Within ML-r2SCAN+rVV10, amorphous Ta51Ba22Cr19Y8 oxide (remark: a learned potential made the glass) is found to have a material density of 6.53 g/cm^3.
Within ML-r2SCAN+rVV10, a-(Ta<sub>2</sub>O<sub>5</sub>)<sub>0.408</sub>(TeO<sub>2</sub>)<sub>0.254</sub>(WO<sub>3</sub>)<sub>0.239</sub>(TiO<sub>2</sub>)<sub>0.099</sub> (remark: a learned potential made the glass) is found to have a material density of 6.59 g/cm^3.
a-Hf<sub>22</sub>As<sub>32</sub>Te<sub>29</sub>Se<sub>17</sub> (at.%) was studied in ML-r2SCAN+rVV10 (remark: a learned potential made the glass), where its material density equals 6.62 g/cm^3.
amorphous In57Ga23Mg20 oxide was studied in ML-r2SCAN+rVV10 (remark: a learned potential made the glass), where its material density equals 5.95 g/cm^3.
a-Ag<sub>17</sub>S<sub>83</sub> (at.%) was studied in ML-r2SCAN+rVV10 (remark: a learned potential made the glass), where its material density equals 3.31 g/cm^3.
Within ML-r2SCAN+rVV10, a-(SiO<sub>2</sub>)<sub>0.503</sub>(Al<sub>2</sub>O<sub>3</sub>)<sub>0.17</sub>(HfO<sub>2</sub>)<sub>0.327</sub> (remark: a learned potential made the glass) is found to have a material density of 4.49 g/cm^3.
a-(HfO<sub>2</sub>)<sub>0.42</sub>(Nb<sub>2</sub>O<sub>5</sub>)<sub>0.204</sub>(PbO)<sub>0.346</sub>(Bi<sub>2</sub>O<sub>3</sub>)<sub>0.031</sub> was studied in ML-r2SCAN+rVV10 (remark: a learned potential made the glass), where its material density equals 7.29 g/cm^3.
Within ML-DFT (r2SCAN), Fe<sub>71</sub>Ni<sub>16</sub>B<sub>13</sub> metallic glass (at.%) (remark: a learned potential made the glass) is found to have a material density of 7.66 g/cm^3.